About these data: all values are estimated by a machine-learned model of the named method and are neither calculated nor measured. Some random noise has been added.

At the estimated DFT-r2SCAN level, the energy of segregation (dopant at the optimal interface site minus dopant in the semiconductor) for Sn on a host lattice site at the interface of PdGa on Si(110) (remark: an idealized interface) is -0.71 eV.
The short answer is that the estimated DFT-r2SCAN segregation energy (energy change on moving the dopant from inside the semiconductor to its most stable interface site) for Zn at a site normally held by Si sitting between the HfN film and the Si(110) surface (remark: an idealized interface) is -1.0 eV.
Estimated DFT-r2SCAN | an interface between YGe and Si(100) containing the Te_Si substitutional defect (remark: an idealized interface) | bulk-to-interface segregation energy | about -2.55 eV
The table lists the estimated DFT-r2SCAN bulk-to-interface transfer energy (dopant energy at the best interface site minus that in the semiconductor) for the Ti interstitial at the interface of Ge(111) with an overlayer of PdSi (MnP type) (remark: an idealized interface) as -2.9 eV.
The estimated DFT-r2SCAN number for the segregation energy (best interface site versus semiconductor bulk, negative values favour pile-up) of the Cl_i defect at the buried interface of ErGa<sub>3</sub> (relaxed from COD 1525486)-covered Ge(100) (remark: an idealized interface) is about -5.09 eV.
